Machine-learning estimates, not calculations

4H-silicon carbide (P6_3mc), O_Si–Fe_Si center by ML-predicted HSE (remark: shallow levels aren't counted) => transition level above valence band (-1/-2) 2.94 eV
polar orthorhombic hafnium oxide (Pca2_1), Li_i–Y_Hf center by surrogate HSE (remark: shallow levels aren't counted) => transition level above valence band (0/-2) 5.61 eV
alpha-alumina (R-3c), Ge_Al–Cl_O center by ML-predicted HSE (remark: shallow levels aren't counted) => transition level above valence band (-1/-2) 7.34 eV